# Predictions of a model fitted to DFT

Gd₂(MoO₄)₃ (R3̄, rhombohedral) by ML-r2SCAN+U => modulus of hydrostatic compression 25 GPa
CrH₂₆C₈S₄N₈ (Amm2, orthorhombic) by ML-r2SCAN+rVV10 => mean atomic volume 9.8 Å³ per atom
Nb₅Ni₂Pd₃Rh₆ (Cmmm, orthorhombic) by ML-DFT (r2SCAN) => transverse sound velocity 3.0 km/s
Ca₃Au₄Ir₇ (C2/m, monoclinic) by ML-DFT (r2SCAN) => reflectance at 633 nm 63 %
Mn(SO₄)₂ (R3, rhombohedral) by ML-r2SCAN+U => compressional wave velocity 5.7 km/s
Co₃NiPd (Pnma, orthorhombic) by ML-DFT (r2SCAN) => total solar absorptance of an opaque surface 29 %
La₃YLu₄O₁₂ (Pm, monoclinic) by ML-hybrid DFT (HSE06) => calculated density 8.1 g cm⁻³
P42/n Hf3Ge(100) on P63/mmc AgLaO2(10-10) by ML-r2SCAN+rVV10 => interface dipole potential 0.6 eV
Ga12Sb6AsPO28 (P3) by ML-DFT (r2SCAN) => phonon free energy at 298 K 38 meV/atom
Y₂CrN₃ (Immm, orthorhombic) by ML-DFT (r2SCAN) => cohesive energy per atom 5.8 eV/atom
Ca₂Y₄Zn₃In₄Si₂ (C2/c, monoclinic) by ML-DFT (r2SCAN) => Poisson ratio (ν) 0.23
Sr₆Fe₅Bi₂Te₃O₂₃ (P1̄, triclinic) by ML-r2SCAN+U shifted to the HSE06 gap => double refraction for 589 nm light 0.08